Ag2Au3Pt7 in P2/m, No. 10 by ML-DFT (r2SCAN) → absorption cross section per unit volume of a small sphere in water from 400 to 700 nm 17.0 μm²/μm³
YBi3Ag in I4mm, No. 107 by ML-DFT (r2SCAN) → absorption cross section per unit volume of a small sphere in water from 400 to 700 nm 13.9 μm²/μm³